Estimates for ideal, clean interfaces

crystal  method  remark  result
B2 TiTc(100)/face-centered cubic Ag(100) interface  ML-estimated r²SCAN+rVV10  -  ideal work of separation (W_sep) 2.6 J m-2
tetragonal TiSb₂(101)/hexagonal Ta₄AlC₃(0001) interface  ML-estimated r²SCAN+rVV10  -  ideal work of separation (W_sep) 3.3 J m-2
bcc Li(111)/TiSi₂(001) [Cmcm] interface  ML-estimated r²SCAN+rVV10  -  ideal work of separation (W_sep) 1.8 J m-2
cubic MgPd(111)/hexagonal NbAu₂(11-20) interface  ML-estimated r²SCAN+rVV10  -  ideal work of separation (W_sep) 3.1 J m-2
tetragonal FePt(001)/cubic ZnSe(110) interface  ML-estimated r²SCAN+rVV10  this method failed a lab check: work of separation  ideal work of separation (W_sep) 1.9 J m-2
tetragonal Hf₅Te₄(110)/cubic HfB₁₂(100) interface  ML-estimated r²SCAN+rVV10  -  ideal work of separation (W_sep) 2 J m-2
Pd(111) on a Sr-terminated SrHfO₃(010) (orthorhombic perovskite type) substrate  ML-estimated r²SCAN+rVV10  this method failed a lab check: a work of adhesion's change between two substrates  separation work 1.2 J m-2
P-62m TaN(10-11) on P63/mcm Hf5Ge3(10-10)  ML-estimated r²SCAN+rVV10  -  ideal work of separation (W_sep) 3.8 J m-2